Values estimated by a neural network for known or invented materials (not calculations):

Crystal, Space group, Method, Electron Fröhlich coupling constant
Al2HfO5, P21/c, ML-r2SCAN, 3.08